Estimated by a model fitted to DFT

compound & space group & case & theory & result \\
\hline
SnO & - & S_O-V_O pair, q = 0, tetragonal & ML-estimated r2SCAN & migration barrier 2.11 eV \\
InGaAs2 & P-4m2 & F migration by the vacancy mechanism, ordered zinc-blende, on As's site, paired with a vacancy of As, charge +3 & ML-r2SCAN & migration enthalpy 2.19 eV \\
Si & Fd-3m & Na hopping via vacancies, diamond-cubic, on Si's site, paired with a vacancy of Si, charge +1 & ML-predicted r2SCAN & activation energy for migration 2.1 eV \\
hexagonal La2O3 & - & interstitial Ta atoms carrying total charge +2 & estimated HSE06 & migration enthalpy 1.77 eV \\